Estimates, from a fitted model

Columns: ML-estimated bandgap [eV]; ML-estimated volume per atom [Å³ per atom]
CuO0.98F0.02, 1.5, 10.57
HfMg2SiP4, 1.6, 20.7
Y6N3H4SeBr2Cl, 2.6, 17.61
Cd0.8Mg0.2PSe3, 2.3, 25.0
Na3Ga3Ge7S20, 3.2, 23.0
NaTi6NCl18, 1.7, 23.2
Dy2HfO5, 5.1, 14.21
MgSiAg2Se4, 2.5, 24.5
InSbSe3, 1.2, 26.4
NaZnN, 1.4, 12.94
SrTl2SiSe4, 1.9, 28.2
K2PdBr3.47Cl0.53, 1.7, 33.0
Ga6Sr4S13, 3.7, 24.0
Zn0.36Hg0.64Se, 0.60, 26.2
RbDyZnS3, 3.3, 25.4
CuInS1.42Se0.58, 1.3, 22.0